Estimates, from a fitted model

# ML-estimated average atomic volume [Å³]
FeP₄HO₁₂: 12.08
SrRh₃Ga₂: 17.53
Gd₄Cu₃O₈: 14.76
Li₂HS₂NO₆: 11.88
K₂CrFeF₇: 14.22
GaSe3Tl: 27.3
Na2FeTiI3O12: 14.14
NaZnAsO₄: 14.01
Er₅Se₀.₂₁S₆.₇₉: 22.9
Yb₃Cd: 33.8
NiH₄CP₀.₉N₀.₁O₄: 9.09
Pr₂MgTeO₆: 13.53
Cd2As2H10CCl2O11: 11.48
Ca₃Ni₈Ge₄: 15.54
CaCuB: 16.95
Ca₆Fe₂₃: 15.34
B₀.₇₅Al₀.₂₅GaN₂ (space group No. 122): 9.60
Dy₂IrSb₂O₁₃: 13.63
TeC₄O₄: 15.30
Y₄Zn₅Ge₆: 19.37
Co₁.₅Cu₁.₅Al (space group No. 62): 11.96
Pb₂NiTeO₆: 12.71
Cr₂Co₃Ge₃O₁₂: 10.39
Pr₂AlGe₂: 23.3
RbYbSb₄O₁₂: 13.83
Zn₂RuTi: 14.31
Zn4Ta: 15.07
Hf7H5BrNClO2: 12.96
Rb₆Ge₂MoS₂NO: 28.8
PdLiSi: 14.20
In2CuSe4: 25.9
YCuI₄ (space group No. 15): 36.0